Surrogate-model predictions

P63/m Nb3S4(10-10) on P213 PdGa(100) | ML-predicted r2SCAN+rVV10 | interfacial work of separation: 1.6 J/m2